LaZn3H9 [C2221]; ML-DD-r²SCANH with spin-orbit coupling; minimum direct energy gap less the fundamental gap with the dielectric-dependent hybrid DD-r²SCANH 0.206 eV
ZnIn4P4Te [R3m]; ML-DD-r²SCANH with spin-orbit coupling; minimum direct energy gap less the fundamental gap with the dielectric-dependent hybrid DD-r²SCANH 0.000 eV
CsCdP [P63/mmc]; ML-DD-r²SCANH with spin-orbit coupling; minimum direct energy gap less the fundamental gap with the dielectric-dependent hybrid DD-r²SCANH 0.010 eV
BCuZrS3 [No. 63]; ML-DD-r²SCANH with spin-orbit coupling; minimum direct energy gap less the fundamental gap with the dielectric-dependent hybrid DD-r²SCANH 0.050 eV
Ra2Eu2Dy2Cu2SiS10 [No. 13]; ML-DD-r²SCANH with spin-orbit coupling (remark: 4f levels left out); minimum direct energy gap less the fundamental gap with the dielectric-dependent hybrid DD-r²SCANH 0.030 eV
Rb2AgVS4 [Fddd]; ML-DD-r²SCANH with spin-orbit coupling; minimum direct energy gap less the fundamental gap with the dielectric-dependent hybrid DD-r²SCANH 0.123 eV
MgZn2Te3 [No. 44]; ML-DD-r²SCANH with spin-orbit coupling; minimum direct energy gap less the fundamental gap with the dielectric-dependent hybrid DD-r²SCANH 0.001 eV
Y2Ta4O13 [No. 20]; ML-DD-r²SCANH with spin-orbit coupling; minimum direct energy gap less the fundamental gap with the dielectric-dependent hybrid DD-r²SCANH 0.043 eV
Cd2BeO3 [Imm2]; ML-DD-r²SCANH with spin-orbit coupling; minimum direct energy gap less the fundamental gap with the dielectric-dependent hybrid DD-r²SCANH 0.045 eV
BaZnS2 [No. 29]; ML-DD-r²SCANH with spin-orbit coupling; minimum direct energy gap less the fundamental gap with the dielectric-dependent hybrid DD-r²SCANH 0.007 eV
Y3InTe3Se3 [No. 64]; ML-DD-r²SCANH with spin-orbit coupling; minimum direct energy gap less the fundamental gap with the dielectric-dependent hybrid DD-r²SCANH 0.074 eV
ZnC5PO3NH6Cl2 [P21/c]; ML-DD-r²SCANH with spin-orbit coupling; minimum direct energy gap less the fundamental gap with the dielectric-dependent hybrid DD-r²SCANH 0.031 eV
Mg5Te4Se [No. 160]; ML-DD-r²SCANH with spin-orbit coupling; minimum direct energy gap less the fundamental gap with the dielectric-dependent hybrid DD-r²SCANH 0.000 eV
UVO3(PO4)(SeO4) [No. 2]; ML-DD-r²SCANH with spin-orbit coupling; minimum direct energy gap less the fundamental gap with the dielectric-dependent hybrid DD-r²SCANH 0.009 eV
TaO(VO4) [No. 26]; ML-DD-r²SCANH with spin-orbit coupling; minimum direct energy gap less the fundamental gap with the dielectric-dependent hybrid DD-r²SCANH 0.030 eV
C17H15N2O2 [No. 9]; ML-DD-r²SCANH with spin-orbit coupling; minimum direct energy gap less the fundamental gap with the dielectric-dependent hybrid DD-r²SCANH 0.037 eV